4H SiC(11-20)/LiTaO3(11-20) (R3c)
functional: ML-r²SCAN+rVV10 with HSE06 band edges
valence band offset Ev(SiC) − Ev(LiTaO3): 2.83 eV

BGGS (P1)
functional: ML-HSE06+D3
E_form: -1.08 eV atom⁻¹